Estimates, from a fitted model

# ML-estimated room-temperature thermal conductivity [W m⁻¹ K⁻¹]; ML-estimated coefficient of linear thermal expansion [ppm/K]; ML-estimated melting temperature T_m [K]; ML-estimated bulk modulus B [GPa]
Ca3.2Ba0.15Pr0.66Bi3 | 0.9 16 1618 39.2
BeAg2SnSe4 | 0.69 6.7 1117 52
Nb0.91Rh0.09 | 28 7.9 2143 191
InSe3 | 1.0 15 822 22.4
Er2Na2B2SO10 | 1.7 13 1463 95
NaMnO4 | 2.7 35 625 24.3
Zn0.96Mg0.04Se | 8 7.8 1680 63
Zn0.77Mn0.23O | 11 4.4 1878 132
Zr0.8Eu0.2 | 10 9 1503 60
MoV3Ni2O11 | 2.8 9 1547 112
CuTlSCl2 | 0.53 21 614 27.8
AlO (P63/mmc, #194) | 24 7.9 1868 123
In3Be2La5O14 | 2.9 10 2061 149
Dy2Ti4O11 | 2.3 8 2019 164
Cs2SnS8 | 0.79 27 733 14.3
Fe2TiMg3 (Fd-3m, #227) | 11 15 1092 80